Ba20AgPd2Rh5 in Cm
functional: ML-HSE06
predicted bandgap: 0.00 eV